Estimates, from a fitted model

Columns: ML-estimated bandgap [eV]; ML-estimated coefficient of thermal conductivity [W/m·K]; ML-estimated formation enthalpy [eV/atom]; ML-estimated Young's modulus [gigapascals]
NbCu3O4 = 1.8 1.83 -1.50 63
La0.97Ce0.03H2.9 = 1.8 3.77 -0.61 100
Cs2PdN4O12 (P21/c) = 2.6 1.28 -0.74 19.4
Cs0.0406Zn1.04Cu1.9894Si0.31Ge0.66Se4 = 1.6 1.68 -0.47 73
Ga1.29Sb0.71Se0.3 = 0.75 4.87 -0.33 73
NiS0.9Te0.1 = 0.24 8.2 -0.47 126
RbCa4Al5Se12 = 3.2 1.01 -1.56 40.6
Te0.94S0.06 (P3121) = 0.42 1.44 -0.01 41.9
Cs2Ba3Lu2S7 = 3.5 1.38 -2.22 63
Zr4Se3O4 = 1.8 4.85 -2.77 145
Y0.92Tb0.08CuTe2 = 0.80 1.17 -1.05 62
Sr2MnSi2S6O = 3.6 1.24 -1.72 57
Cu2NiSnS4 = 1.2 2.79 -0.45 72
NdYbS3 (Cmcm, no. 63) = 1.8 1.42 -2.27 92
Sn0.92Pd0.08S = 1.0 1.04 -0.51 44.3
BiS0.07O0.93I (Pnma, no. 62) = 1.7 0.90 -0.93 45.6